Estimated by a model fitted to DFT

When Ti(i), q = +4 in ZrO2 (space group P42/nmc) (tetragonal) is calculated with estimated HSE06, the kinetic barrier to long-range diffusion is 2.59 eV.
When Si on Hf's site next to W on Hf's site in HfO2 (space group Pca21) is calculated with ML-predicted HSE06 (remark: shallow levels aren't counted), the transition level above valence band (+2/+1) is 3.29 eV.
When the Al vacancy with Re substituting for Al as its nearest neighbour in α-Al2O3 is calculated with surrogate HSE06 (remark: shallow levels aren't counted), the -2/-3 level below the conduction band minimum is 2.1 eV.
When a complex of H at an interstitial site and interstitial Na at nearest-neighbour separation in 3C-SiC (space group F-43m) is calculated with surrogate HSE06, the binding energy in the neutral charge state is 1.86 eV.
When substitutional C on the O sublattice diffusing with a O vacancy with charge -2 in SnO2 (rutile) is calculated with estimated r2SCAN, the migration barrier is 3.01 eV.
When the Mg_Ge-Si_Ge complex in quartz-type GeO2 is calculated with estimated HSE06, the neutral complex dissociation energy is 0.46 eV.
We ran surrogate HSE06 on one N atom in place of a host O atom next to Be substituting for Si in α-quartz SiO2 (remark: shallow levels aren't counted) and found that its +2/+1 level relative to the VBM is 1.05 eV.
When Se in place of one C atom beside In substituting for C in diamond (C) is calculated with ML-estimated HSE06, the association energy for In_C(-1) + Se_C(0) → In_C–Se_C(-1) is 0.07 eV.
We ran surrogate HSE06 on sulfur at an arsenic site next to a sodium interstitial in cubic GaAs and found that its binding energy (positive if they attract) (S_As(+1) + Na_i(+1) → S_As–Na_i(+2)) is -0.42 eV.
We ran estimated HSE06 on a nearest-neighbor pair of a Cu_i interstitial and C at an O site in rock-salt MgO (remark: shallow levels aren't counted) and found that its ε(+6/+5) referenced to the valence band edge is 0.73 eV.
We ran surrogate HSE06 on Ge on Si's site next to interstitial Ni in diamond cubic Si (space group Fd-3m) and found that its complex binding energy, Ge_Si(0) + Ni_i(0) → Ge_Si–Ni_i(0) is -0.07 eV.
We ran estimated HSE06 on Br substituting for N next to a Li interstitial in wurtzite AlN (remark: shallow levels aren't counted) and found that its +1/-1 thermodynamic level (from VBM) is 5.29 eV.
When a complex of Fe on the Ga site and substitutional Hf on the Ga sublattice in wurtzite GaN is calculated with ML-HSE06 (remark: shallow levels aren't counted), the transition level above valence band (+1/0) is 2.14 eV.
We ran ML-r2SCAN on the Mo_In-V_In pair [0] in In2O3 (bixbyite) and found that its energy barrier for diffusion (excluding formation) is 3.16 eV.
When Ni on the Ga sublattice in the first coordination shell of one In atom in place of a host Ga atom in β-Ga2O3 is calculated with estimated HSE06 (remark: shallow levels aren't counted), the energy of the 0/-1 transition above the valence band top is 1.52 eV.
When Ge at a site normally held by Ga with the In monovacancy as its nearest neighbour in In0.5Ga0.5As, with In and Ga in alternate (001) planes (the real alloy is mostly random) is calculated with ML-predicted HSE06, the binding energy of the -2 complex is 0.77 eV.
We ran ML-estimated HSE06 on a single Sr atom replacing Zn as a nearest neighbour of an interstitial Fe atom in zinc-blende ZnSe (remark: shallow levels aren't counted) and found that its ε(+2/+1) above the valence band maximum is 0.52 eV.
When the N vacancy beside Hf in place of one Si atom in β-Si3N4 is calculated with ML-predicted HSE06, the energy released by the reaction Hf_Si(0) + v_N(0) → Hf_Si–v_N(0) is 1.78 eV.
When vacancy-mediated iron diffusion in TiO2 (space group I41/amd) (anatase, on Ti's site, paired with a vacancy of Ti, charge -5) is calculated with ML-predicted r2SCAN, the migration enthalpy is 2.01 eV.
When Ru on interstitial sites, q = +1 in ZnS (zinc-blende) is calculated with surrogate r2SCAN, the hopping barrier for long-range diffusion is 0.8 eV.
We ran ML-estimated HSE06 on Ca at a site normally held by Mo in the first coordination shell of the Mo vacancy in bulk 2H-MoS2 (remark: shallow levels aren't counted) and found that its (-1/-2) level measured from the valence band maximum is 0.79 eV.
When the +1 state of Ge in interstitial configuration in BN (space group F-43m) (zinc-blende) is calculated with ML-estimated r2SCAN, the diffusion barrier is 1.9 eV.
We ran estimated HSE06 on B at a site normally held by Ca next to one Cr atom in an interstitial position in CaF2 (space group Fm-3m) (remark: shallow levels aren't counted) and found that its ε(+1/-1) referenced to the valence band edge is 7.4 eV.
We ran ML-predicted HSE06 on C on the P sublattice next to Ca substituting for In in zinc-blende InP and found that its energy lowering upon pairing, C_P(-1) + Ca_In(-1) + 4 h⁺ → C_P–Ca_In(+2) is 0.18 eV.
We ran ML-HSE06 on an extra N atom between lattice sites with the Ti_Sn substitutional defect as its nearest neighbour in alpha-SnO (space group P4/nmm) and found that its stabilization energy of the pair in Ti_Sn(0) + N_i(-1) → Ti_Sn–N_i(-1) is 0.35 eV.